Machine-learning estimates, not calculations

| formula | method | remark | result |
|---|---|---|---|
| fcc Rh(110) on rhombohedral LaAlO3(11-20) | ML-estimated r2SCAN+rVV10 | this method failed a lab check: work of separation | ideal work of separation (W_sep) 1.8 J/m2 |
| hexagonal Co(0001) on Td-TaIrTe4(001) | ML-estimated r2SCAN+rVV10 | - | ideal work of separation (W_sep) 1.36 J/m2 |
| Ba(110) on Nb-terminated Nb2AlC(0001) | ML-estimated r2SCAN+rVV10 | this method has passed no lab check, and failed one on pairs that react | separation work 2.03 J/m2 |
| Cu3Au-type PaIr3(111) on tetragonal BaCu2O2(100) | ML-estimated r2SCAN+rVV10 | this method failed a lab check: work of separation | ideal work of separation (W_sep) 2.15 J/m2 |
| hcp Os(0001) on α-AlAsO4(10-12) | ML-estimated r2SCAN+rVV10 | this method failed a lab check: work of separation | ideal work of separation (W_sep) 2.31 J/m2 |
| cubic Nb3Pt(110) on cubic ScB12(110) | ML-estimated r2SCAN+rVV10 | - | ideal work of separation (W_sep) 5.73 J/m2 |
| trigonal CaZn2As2(10-11) on trigonal Pr2O2S(01-11) | ML-estimated r2SCAN+rVV10 | - | ideal work of separation (W_sep) 1.03 J/m2 |
| cubic LuRh2(111) on orthorhombic ZnSiN2(100) | ML-estimated r2SCAN+rVV10 | this method failed a lab check: work of separation | ideal work of separation (W_sep) 2.79 J/m2 |
| P21/c LaVO4(001) on R-3m KYS2(0001) | ML-estimated r2SCAN+rVV10 | - | ideal work of separation (W_sep) 0.36 J/m2 |
| rock-salt LiH(100) on tetragonal ZrO2(001) | ML-estimated r2SCAN+rVV10 | - | ideal work of separation (W_sep) 0.69 J/m2 |
| cubic Ge(110) on hexagonal TlInS2(10-12) | ML-estimated r2SCAN+rVV10 | - | ideal work of separation (W_sep) 1.03 J/m2 |
| hexagonal MgB2(0001) on orthorhombic ScGe(001) | ML-estimated r2SCAN+rVV10 | - | ideal work of separation (W_sep) 3.29 J/m2 |